These calculated values have been blurred a little, so none is exact.

Modelling the C-Ge pair (C_i–Ge_Si) in elemental silicon with approximate HSE06, one finds that the transition level below conduction band (+1/0) is about 0.97 eV.
For the vacancy-Ge pair (V_N–Ge_Al) in aluminium nitride, approximate HSE06 gives the transition level below conduction band (0/-2) as 1.14 eV.
System: F on O's site next to Ti on Hf's site in HfSiO4 (I41/amd); functional: approximate HSE06; transition level below conduction band (0/-1): 0.83 eV.
Checked the approximate HSE06 transition level below conduction band (+5/+2) for the Si-N pair (Si_Ga–N_O) in beta-gallia (C2/m) (remark: N_O–Si_Ga(+5) is lower with its parts further apart; N_O–Si_Ga(+5) has rearranged away from the named sites; the host may rearrange around N_O–Si_Ga(+5); N_O–Si_Ga(+5) may not be converged) and got about 3.37 eV.
Our approximate HSE06 estimate of the transition level below conduction band (0/-2) for Mg on Hf's site next to Zr on Hf's site in HfO2 (Pca21) is about 4.65 eV.
Based on approximate HSE06, the transition level below conduction band (+1/-1) for Sc replacing Ce in cubic cerium(IV) oxide (remark: the host may rearrange around Sc_Ce(+1)) is estimated at about 3.1 eV.
The predicted transition level below conduction band (-1/-2) for Sr on Hf's site next to a vacancy of O in HfO2 (Pca21), using approximate HSE06, is about 1.1 eV.
